Surrogate-model predictions

Compound	Space group	System	Theory	Result
Al2O3	-	Nb_Al–V_Al pair [-1], θ-phase	ML-predicted r2SCAN	migration barrier 2.83 eV
cuprite Cu2O	-	Au_int^-1	estimated HSE06	migration barrier 0.66 eV
Si	Fd-3m	indium migration by the vacancy mechanism, diamond-cubic, on Si's site, paired with a vacancy of Si, charge +1	estimated HSE06	long-range migration barrier 2.42 eV
zinc-blende BAs	-	Cr atom at an interstitial site in the +3 charge state	ML-estimated r2SCAN	activation energy for migration 2.43 eV
CdTe	F-43m	mobile interstitial Zr [+1], zinc-blende	ML-r2SCAN	migration barrier 1.3 eV
rhombohedral LiTaO3	-	interstitially diffusing In in the +1 charge state	ML-predicted r2SCAN	migration barrier 1.21 eV
ZnTe	F-43m	+4 state of interstitial Ru, zinc-blende	ML-estimated HSE06	hopping barrier for long-range diffusion 1.41 eV
ZnO	P63mc	K migration by the vacancy mechanism, wurtzite, on Zn's site, paired with a vacancy of Zn, charge -3	estimated r2SCAN	diffusion barrier 1.47 eV
rock-salt MgO	-	As_O bound to a nearest-neighbour O vacancy [+1]	ML-estimated r2SCAN	rate-limiting migration barrier 3.18 eV
ZrO2	-	Be_Zr with a neighbouring V_Zr, q = -6, monoclinic	surrogate r2SCAN	activation energy for migration 1.86 eV
orthorhombic Si2N2O	-	interstitial Zn atoms, q = +1	ML-estimated HSE06	diffusion barrier 0.41 eV
bixbyite In2O3	-	+2 state of diffusing Mo interstitials	ML-estimated r2SCAN	migration barrier 1.6 eV
SiC	-	N_Si–V_Si pair, q = -1, 4H	ML-r2SCAN	kinetic barrier to long-range diffusion 5.9 eV
C	-	Al(C) diffusing via V(C) carrying total charge 0, diamond-cubic	ML-HSE06	migration barrier 8.22 eV
InGaAs2	P-4m2	migration of interstitial Li, ordered zinc-blende, charge +1	ML-r2SCAN	long-range migration barrier 0.47 eV
Pt	-	Au_Pt + V_Pt complex, fcc	ML-predicted r2SCAN	migration barrier 1.43 eV